Estimates, from a fitted model

Columns: ML-estimated shear modulus [GPa]; ML-estimated atomic volume [Å³/atom]; ML-estimated thermal conductivity [W/(m K)]; ML-estimated bulk modulus [GPa]
Ba2SbGa8 28.8 23.7 18.7 49.9
Li₀.₉₅Rb₀.₀₅F 41.5 9.04 6.0 62
Hf₂SLi 56 17.88 18.3 106
Nb₄N₄.₈₅C₀.₁₅ 167 10.94 12.9 277
Ti₂AlC₀.₅₅N₀.₄₅ 122 13.42 31.3 154
BeCrPO5 82 10.33 7.2 129
Hg0.6Tl0.4 4.80 25.9 16.8 31.3
MgLa₄B 20.2 30.1 3.07 38.1
Ce3Al0.3In0.7S0.87 30.0 28.6 1.04 55
Si2N2Te 47.8 17.03 12.9 67
Nd2EuFe2Sb2P2 40.7 22.2 1.57 65
Rh₃Al 90 13.70 28.8 222
Al₂BaSc₂O₇ 69 12.62 2.90 127
Zr₀.₉₁Sc₀.₀₉O₁.₉₅₂₄ 86 11.47 3.73 185
CsBaCl3 9.7 35.9 0.85 21.1
GdB 54 17.72 16.2 78
Cr₃Si₂ 120 12.19 5.8 168
InLiSr₂Si₂ 34.8 25.1 1.64 45.9
Na₃TeHO₄ 18.1 14.01 1.55 32.8
Sr6Yb2Ti4O17 83 12.87 3.04 152
TiSr₂SiO₆ (#225) 122 10.94 6.3 183
HgGaRbS₃ 14.1 26.5 0.69 29.3
LiAs₃InCu₃F₂₅ 12.9 13.45 1.66 18.4
AsO 11.2 17.43 3.71 15.5
Ir₀.₉₄Pt₀.₀₆Se₂ 40.6 19.53 5.3 96
ZnC₆N₆O₄ 7.9 15.59 2.94 16.0
CaFe2As1.1P0.9 (I4/mmm) 40.4 16.00 3.72 71
Pt₅MoAl₂MgC₈ 58 12.62 7.1 187
V₁.₈Mn₀.₂Al₂₀.₂ 46.6 16.53 18.1 89
Ba2GeO4 34.3 17.03 2.17 74
Sc₂Nd₅Li₄Si₂Ge₄ 43.7 22.0 1.72 64
AuCsO₂ (#47) 11.5 23.2 2.39 29.6